However they are worded, all statements below give machine-learned estimates of the named method's results, not calculations or measurements. Some random noise has been added.

In the case of H on O's site next to Hf on Sn's site in rutile SnO2 (P42/mnm), the pairing energy (neutral defects, energy cost of separating the pair) from ML-HSE06 is 0.0 eV.
ML-HSE06 | the Fe-vacancy pair (Fe_Ti–Va_Ti) in anatase titanium dioxide | association energy (energy cost of separating the pair) for neutral pair from neutral constituents | about 0.7 eV
Here the binding energy (positive if they attract) (between neutral defects) for the P<sub>Ga</sub>–H<sub>Sb</sub> pair in GaSb is given by ML-HSE06 as 2.2 eV.
System: a H-on-P substitution adjacent to a S interstitial defect (H_P–S_i) in 3C-GaP; functional: ML-HSE06; binding energy (positive if they attract) (between neutral defects): 3.4 eV.
System: a Se_{O}-Nbᵢ pair in alpha-quartz silica; functional: ML-HSE06; binding energy (positive if they attract) (between neutral defects): 0.28 eV.
